{"formula": "La8Ge5As", "sg": "I-4", "xc": "ML-r2SCAN", "Drude plasma energy ħΩ_p [eV]": 1.38}
{"formula": "LiZr2CuTeSe4", "sg": "I-4m2", "xc": "ML-r2SCAN", "Drude plasma energy ħΩ_p [eV]": 0.68}
{"formula": "CaLa14Sc", "sg": "P4/mmm", "xc": "ML-r2SCAN", "Drude plasma energy ħΩ_p [eV]": 2.37}
{"formula": "YPt4Ga2Al", "sg": "C2", "xc": "ML-r2SCAN", "Drude plasma energy ħΩ_p [eV]": 3.61}
{"formula": "VCrGe2", "sg": "Amm2", "xc": "ML-r2SCAN", "Drude plasma energy ħΩ_p [eV]": 1.88}
{"formula": "FeCu2Pt8", "sg": "C2/m", "xc": "ML-r2SCAN", "Drude plasma energy ħΩ_p [eV]": 3.39}
{"formula": "Cu3Sc2", "sg": "P4/m", "xc": "ML-r²SCAN, from the Fermi surface", "average plasma frequency [eV]": 3.50}
{"formula": "Ca2Pd", "sg": "Pnma", "xc": "ML-r2SCAN", "Drude plasma energy ħΩ_p [eV]": 2.92}
{"formula": "CoFe15Ge4", "sg": "P4/mmm", "xc": "ML-r2SCAN", "Drude plasma energy ħΩ_p [eV]": 4.00}
{"formula": "V5O2Ir", "sg": "C2/c", "xc": "ML-r2SCAN", "Drude plasma energy ħΩ_p [eV]": 2.33}
{"formula": "Ba2Mg4InSn3", "sg": "P-4m2", "xc": "ML-r2SCAN", "Drude plasma energy ħΩ_p [eV]": 3.54}
{"formula": "La6Ag5Au", "sg": "Cmmm", "xc": "ML-r2SCAN", "Drude plasma energy ħΩ_p [eV]": 4.08}
{"formula": "Hf2AlGaFe2Ru6", "sg": "P4/mmm", "xc": "ML-r2SCAN", "Drude plasma energy ħΩ_p [eV]": 3.73}
{"formula": "La2Rh3ZnGe4", "sg": "Cm", "xc": "ML-r2SCAN", "Drude plasma energy ħΩ_p [eV]": 3.80}
{"formula": "Ca9Mg3Al16Au28", "sg": "Pmmn", "xc": "ML-r2SCAN", "Drude plasma energy ħΩ_p [eV]": 3.99}
{"formula": "Ti4Mn2Ga5", "sg": "P2/m", "xc": "ML-r2SCAN", "Drude plasma energy ħΩ_p [eV]": 2.69}